Machine-learning estimates, not calculations

film of tetragonal Nb4N5(001) on cubic YZn(110)
functional: ML-r2SCAN+rVV10
work of separation: 2.68 J m-2